{"compound": "RbNaSe2O7", "space_group": "P-1", "method": "ML-r²SCAN", "electronic part of the relative permittivity at the r²SCAN level": 2.5}
{"compound": "RhPtAs(101) surface", "space_group": "P-42m", "method": "ML-RPBE", "E_ads(H) from RPBE [eV]": -0.2}
{"compound": "AlNbO4", "space_group": "P2/c", "method": "ML-r²SCAN", "B0 [GPa]": 220}
{"compound": "Cs2Cu3SnF12", "space_group": "Immm", "method": "ML-r2SCAN+U", "remark": "without LO-TO splitting", "top zone-centre optical mode [cm⁻¹]": 591}
{"compound": "Ho4Cd", "space_group": "R-3m", "method": "ML-r²SCAN", "G [GPa]": 27}
{"compound": "Ti3Pd2Au", "space_group": "C2/m", "method": "ML-r²SCAN", "ΔEf [eV per atom]": -0.5}
{"compound": "tetragonal ZrO2(001)/tetragonal MgSiAs2(100) stack", "method": "ML-r2SCAN+rVV10 with HSE06 band edges", "valence-band offset (ZrO2 minus MgSiAs2) [eV]": -3.9}
{"compound": "Zr3TiPb4O12(12-32) surface", "space_group": "R3m", "method": "ML-r²SCAN", "surface formation energy [J m-2]": 1.0}
{"compound": "SrIn3Cr8F48", "space_group": "P-1", "method": "ML-r2SCAN+U+rVV10", "B0 [GPa]": 25}
{"compound": "Cr9Mg17Ge", "space_group": "R3m", "method": "ML-r²SCAN", "B0 [GPa]": 51}
{"compound": "Zr15Mn6Si4Ge6Rh9", "space_group": "P4/mmm", "method": "ML-r²SCAN", "ΔEf [eV per atom]": -0.8}
{"compound": "CuZnGa", "space_group": "Cc", "method": "ML-r2SCAN, quasi-harmonic to first order", "mean linear thermal expansion coefficient at 300 K from r2SCAN [ppm/°C]": 20}